Zr4InC2Sb (P4/mmm) by ML-DFT (r2SCAN) (remark: probably metallic, and in good metals electrons carry most of the heat) -> minimum lattice thermal conductivity 0.9 W/(m K)
Ga2Cu4MoWO8 (P-3m1) by ML-r²SCAN+U -> hole density of states mass 5 m_e
intermetallic SmMgTl (#189) by ML-DFT (r2SCAN) -> interband ε2 (1.5 eV) 36
Nb2Rh2GaSb (niobium rhodium gallium antimonide) (#122) by ML-r²SCAN shifted to the HSE06 gap -> onset of direct absorption at 1 per μm 1.2 eV
Cs3Na2UTe6 (C2/m) by ML-r²SCAN+rVV10 shifted to the HSE06 gap -> refractive index at long wavelengths 2.6
C16H12N2OS (#2) by ML-DFT (r2SCAN) -> electron polaron mass 5 m_e
RbCu2P4 (rubidium copper phosphide) (#139) by ML-DFT (PBEsol) -> states at Fermi level 0.32 per eV per atom
intermetallic CuHfMnNi (#216) by ML-DFT (r2SCAN) -> sunlight absorbed by an opaque piece 44 %